# Neural-network predictions for possibly hypothetical materials (not simulated directly)

KLiSe in P4/nmm
functional: ML-r2SCAN
distance to the next conduction band: 0.8 eV

InSbTe₄ in P2/m, monoclinic
functional: ML-r2SCAN+rVV10
colour CIELAB (L*): 76

Sr₂InTeO₂F₁₀ in P1, triclinic
functional: ML-r2SCAN+rVV10 and HSE06
elastic constant (C33): 74 GPa

Zr2(AsO4)2(SO4) in Cc
functional: ML-r2SCAN shifted to the HSE06 gap
refractive index at 589 nm: 1.7

GaSnSbO6 in P-31c
functional: ML-r2SCAN shifted to the HSE06 gap
birefringence at long wavelengths: 0.03

DyRh₄C₄ in P4₂/nmc, tetragonal
functional: ML-r2SCAN
width of hyperbolic range: 0.00 eV

BaInMgGa in F4̄3m, cubic
functional: ML-r2SCAN
elastic constant (C44): 21 GPa

Pb₃PF₃ in P3m1, trigonal
functional: ML-rev-vdW-DF2
volume: 21 Å³/atom

Ru₃Au₅ in P4/mmm, tetragonal
functional: ML-r2SCAN
interband ε2 (1.5 eV): 40

film of Ti(0001) on YTaO₄(010)
functional: ML-r2SCAN+rVV10
remark: this method failed a lab check
work of adhesion (at most twice the metal's surface energy): 2.3 J/m²

NaBi₂Cl₇ in Pbam, orthorhombic
functional: ML-r2SCAN+rVV10 shifted to the HSE06 gap
onset of direct absorption at 10 per μm: 4.4 eV

TlLaO2 in R-3m
functional: ML-r2SCAN
predicted band gap with spin-orbit coupling: 2.2 eV